P6/mmm NbB2(11-20) on Ia-3 Lu2O3(110) by ML-r2SCAN+rVV10 with HSE06 band edges (remark: this method failed a lab check) → Schottky barrier Φ<sub>n</sub> 1.92 eV